Rough figures, taken from calculations and perturbed at random.

Density functional theory with approximate r²SCAN+rVV10 with HSE06 band edges puts the hole Schottky barrier for α-Al(100)/orthorhombic Sb₂S₃(100) (remark: this method failed a lab check: a barrier's change between two metals on one substrate) at about 1.82 eV.
With approximate DFT-HSE06, the complex binding energy for neutral pair from neutral constituents (isolated defects minus complex) for N on O's site next to Y on Sn's site in α-SnO (P4/nmm) (remark: N_O–Y_Sn(0) has rearranged away from the named sites) is about 1.2 eV.
Approximate DFT-HSE06 predicts the impurity segregation energy (interface minus bulk InP) for the Te-for-As or Te-for-P substitution at the heterointerface of In₀.₅Ga₀.₅As on (001)-oriented InP (1.43·10¹⁴ at./cm²) to be about -0.07 eV.
System: Ti2Ga on 3C-SiC(001) (remark: this method failed its lab check); functional: approximate r²SCAN with HSE06 band edges; electron Schottky barrier: 0.0 eV.
Here the conduction band offset Ec(Ba₀.₅Sr₀.₅Sn₀.₅Ti₀.₅O₃) − Ec(KTaO₃) for the KTaO₃/Ba₀.₅Sr₀.₅Sn₀.₅Ti₀.₅O₃ interface, strained to KTaO₃ (001) (remark: this method failed a lab check: barrier for electrons) is given by approximate dielectric-dependent hybrid + spin-orbit coupling as 1.56 eV.
For the carbon-carbon pair (C_As–C_As) in CuAu-I ordered In₀.₅Ga₀.₅As (modeled as an ordered alloy) (remark: the host may rearrange around C_As–C_As(0)), approximate DFT-HSE06 gives the complex binding energy for neutral pair from neutral constituents (isolated defects minus complex) as about 0.0 eV.
